Output of a DFT surrogate (not calculations):

amorphous Sc64Si26B10 at 2.548 g/cm³ was studied in ML-r2SCAN+rVV10 (remark: a learned potential made the glass), where its Young's modulus equals 103 GPa.
Within ML-r2SCAN+rVV10, amorphous Si64B31Li5 oxide (remark: a learned potential made the glass) is found to have a Young's modulus of 49.7 GPa.
Within ML-r2SCAN+rVV10, amorphous C54H33La13 at 2.234 g/cm³ (remark: a learned potential made the glass) is found to have a Young's modulus of 152 GPa.
Within ML-r2SCAN+rVV10, amorphous Ta70Ge30 oxide (remark: a learned potential made the glass) is found to have a Young's modulus of 82 GPa.